crystal & space group & case & method & remark & result \\
\hline
Ti2Nb3Bi7O22 & Pnnm & - & ML-DFT-r2SCAN & - & G 57 GPa \\
Pmc21 AlInN2(100) [wurtzite (11-20)] on P4mm BaTiO3(100) & - & - & ML-r2SCAN+rVV10 & this method failed a lab check & ideal work of separation (W$_{sep}$) 3.09 J m⁻² \\
ordered MnAl$_{0.5}$Ga$_{0.5}$V$_2$Cr$_2$Si$_2$ & P3m1 & - & ML-DFT-r2SCAN & - & bulk modulus B 161 GPa \\
LaGaHfO$_5$ & C2/c & - & ML-DFT-r2SCAN & - & effective mass of holes 2.28 m_e \\
MoMnPd$_2$ & Fm$\bar{3}$m & - & ML-DFT-r2SCAN & - & bulk modulus B 178 GPa \\
interface between ZrPd$_3$ and InAs (100) & - & - & ML-r2SCAN with HSE06 band edges & this method failed a lab check & electron injection barrier -0.33 eV \\
Im-3m K(110) on F-43m GaSb(100) & - & - & ML-r2SCAN+rVV10 & this method failed a lab check & ideal work of separation (W$_{sep}$) 0.96 J m⁻² \\
tetragonal AgAlS$_2$ (110)/cubic C (100) & - & - & ML-r2SCAN+rVV10 & this method failed a lab check & ideal work of separation (W$_{sep}$) 2.03 J m⁻² \\
trigonal HfS$_2$ (0001)/orthorhombic Zn$_2$SnO$_4$ (010) [spinel (110)] & - & - & ML-r2SCAN+rVV10 & this method failed a lab check & ideal work of separation (W$_{sep}$) 0.53 J m⁻² \\
Na$_3$Ca$_3$Nb$_2$Ge$_2$H$_{18}$Ir$_5$ & P$\bar{1}$ & temperature: 300 & ML-DFT-r2SCAN & - & average lattice thermal conductivity κ$_L$ at 300 K without isotope scattering (Boltzmann transport equation, r2SCAN) 1.80 W/mK \\
ordered Ga$_{0.25}$Al$_{0.75}$P & P2$_1$/c & - & ML-DFT-HSE06 & - & predicted VBM–CBM gap 2.27 eV \\
Co3Ni5 & P2/m & - & ML-DFT-r2SCAN & - & bulk modulus B 220 GPa \\